Estimates for ideal, clean interfaces

surrogate r2SCAN+rVV10 gives the cubic FeNi3(111)/orthorhombic Pd2B(101) interface an ideal work of separation of 3.79 J m⁻².